# Approximate values from a learned model for materials that may not exist (not calculations)

Formula & Space group & System & Method & Remark & Result \\
\hline
Ba$_2$LaNbO$_6$ & #14 & - & ML-r²SCAN & - & total (electronic + ionic) dielectric constant 45.4 \\
BiInO3 & P21/m & neutral O vacancy, O-rich & ML-r²SCAN & - & energy of formation 3.50 eV \\
InGaAs (In content 18.75%)–GaAs heterointerface, strained to AlAs$_{0.375}$P$_{0.625}$ (110) & - & - & ML-HSE06+SOC & this method failed a lab check & valence band step from GaAs to In$_{0.1875}$Ga$_{0.8125}$As 0.11 eV \\
HgZnTi$_2$O$_6$ & #146 & - & ML-r²SCAN & - & estimated E$_g$ 2.46 eV \\
Al0.6875Ga0.3125P/In0.0625Al0.9375As on Al0.125Ga0.875P(001) & - & - & ML-HSE06+SOC & this method failed a lab check & valence band step from In$_{0.0625}$Al$_{0.9375}$As to Al$_{0.6875}$Ga$_{0.3125}$P -0.61 eV \\
HoHP4O12 & R3 & - & ML-r²SCAN & - & m$_h$ 18.6 m₀ \\
Zr & P63/mmc & dilute Y solute & ML-r²SCAN & - & heat of solution with respect to the pure elemental solute 0.35 eV \\
InGaAs (In content 31.25%)–AlAsSb (Sb content 87.5%) heterointerface, strained to GaAs (001) & - & - & ML-HSE06+SOC & this method failed a lab check & conduction band step from In$_{0.3125}$Ga$_{0.6875}$As to AlAs$_{0.125}$Sb$_{0.875}$ 0.31 eV \\
FeCl$_3$ & #12 & - & ML-r2SCAN and r2SCAN+rVV10 & - & total (electronic + ionic) dielectric constant 7.6 \\
GaP–amorphous Pr$_2$Si$_2$O$_7$ interface & - & - & ML-r2SCAN with hybrid band edges & a learned potential made the glass; this method failed a lab check; 4f levels left out & conduction band offset (CBO, Pr$_2$Si$_2$O$_7$ relative to GaP) 2.14 eV \\
amorphous Si84P16 oxynitride with 28% N & - & - & ML-r2SCAN+rVV10 & a learned potential made the glass & mass density 2.52 g/cm³ \\
monolayer BiOI contacted by Ag(100) & - & - & ML-r2SCAN+rVV10 & - & unrelaxed separation energy per unit area 0.50 J m-2 \\